Surrogate-model predictions

| compound | symmetry | system | method | remark | result |
|---|---|---|---|---|---|
| zinc-blende CdTe | - | nearest-neighbor pair of a Li atom at an interstitial site and B replacing a Cd atom | surrogate HSE06 | - | charge-neutral pair binding energy -0.2 eV |
| 3C-SiC | - | complex of In replacing a C atom and a Si_i interstitial | ML-predicted HSE06 | - | binding energy for E_F pinned at the conduction band's bottom 1.38 eV |
| zinc-blende AlAs | F-43m | Cu_i interstitial paired with interstitial fluorine | ML-predicted HSE06 | shallow levels aren't counted | position of the +2/0 level above the VBM 0.17 eV |
| cubic GaAs | - | As on Ga's site next to Ti on Ga's site | ML-estimated HSE06 | - | binding energy (positive if they attract) (As_Ga(+1) + Ti_Ga(+1) → As_Ga–Ti_Ga(+2)) -0.11 eV |
| ZnS | F-43m | As migration by the interstitial mechanism, zinc-blende, charge -1 | ML-estimated r2SCAN | - | activation energy for migration 0.81 eV |
| InGaZnO4 | P2/m | 1NN complex of substitutional As on the Zn site with Ta occupying one Zn site, an ordered alloy | ML-HSE06 | - | binding energy (positive if they attract) (As_Zn(+1) + Ta_Zn(+2) → As_Zn–Ta_Zn(+3)) -0.35 eV |
| monoclinic HfO2 | P21/c | F on O's site next to I on O's site | ML-estimated HSE06 | shallow levels aren't counted | transition level for +4/+2 relative to the VBM 0.89 eV |
| beta-Ga2O3 | C2/m | nearest-neighbour pair of Be on the Ga sublattice and a single Co interstitial | ML-predicted HSE06 | - | binding energy for E_F pinned at the host's own trapped hole's level 0.74 eV |
| Si | - | interstitial Ga atom carrying total charge 0, diamond-cubic | ML-predicted HSE06 | - | activation energy for migration 1.18 eV |
| GeO2 | - | interstitially diffusing Mo in charge state +3, α-quartz | ML-predicted r2SCAN | - | diffusion barrier 1.03 eV |
| theta-Al2O3 | - | Sc on Al's site next to Sr on Al's site | ML-HSE06 | - | neutral binding energy 0.15 eV |
| Si2N2O | Cmc21 | B interstitial [0], orthorhombic | ML-estimated HSE06 | - | migration enthalpy 1.58 eV |
| wurtzite GaN | P63mc | C at a site normally held by Ga paired with one F atom in place of a host N atom at nearest-neighbour distance | ML-HSE06 | shallow levels aren't counted | position of the +1/0 level above the VBM 3.17 eV |
| α-quartz SiO2 | P3221 | Ga in place of one Si atom paired with Lu replacing a Si atom | estimated HSE06 | shallow levels aren't counted | -1/-2 transition level relative to the CBM (downward) 4.16 eV |
| LaAlO3 | - | interstitial Mo atom carrying total charge +2, rhombohedral | ML-estimated r2SCAN | - | migration barrier 1.6 eV |
| zircon, ZrSiO4 | - | Na at an interstitial site and the Mg-on-Zr substitution side by side | ML-estimated HSE06 | shallow levels aren't counted | thermodynamic charge transition level (+1/-1) from the valence band 0.62 eV |